Values estimated by a neural network (not first-principles results)

ML-HSE06 with spin–orbit coupling run on InₓGa₁₋ₓAs (x = 0.6875)/Al₀.₄₃₇₅Ga₀.₅₆₂₅As₀.₀₆₂₅Sb₀.₉₃₇₅ heterojunction, (001) orientation, at the in-plane lattice constant of InP finished: estimated Eg(Al₀.₄₃₇₅Ga₀.₅₆₂₅As₀.₀₆₂₅Sb₀.₉₃₇₅) = 0.96 eV
ML-r2SCAN shifted to the HSE06 gap run on monoclinic CdAs₂O₆ in C2/c, monoclinic finished: refractive index n (λ = 589 nm) = 1.78
ML-r2SCAN+U run on monoclinic BaU₂NiSb₃O₁₃ in C2/m, monoclinic finished: estimated band gap with SOC = 1.54 eV
ML-DFT-r2SCAN run on hexagonal Mo₂Co₃Ir₃ in P6̄m2, hexagonal finished: ħω_p,min = 2.72 eV